Estimates, from a fitted model

Columns: ML-estimated formation enthalpy [eV/atom]; ML-estimated total thermal conductivity [W/(m K)]; ML-estimated Debye temperature [K]; ML-estimated volume modulus [gigapascals]
Rb3Zn2Ge2As4P | -0.42, 1.19, 220, 30
NaH2NO3 | -0.9, 1.40, 321, 20
NaCaF3 | -3.7, 3.66, 465, 57
MgCl3 | -1.8, 2.38, 252, 19
CsP3 | -0.38, 1.70, 157, 12
Yb5O3 | -2.4, 2.32, 264, 74
GeSO4 | -1.5, 3.99, 291, 21
Ba7Rh3 | -0.22, 2.18, 114, 18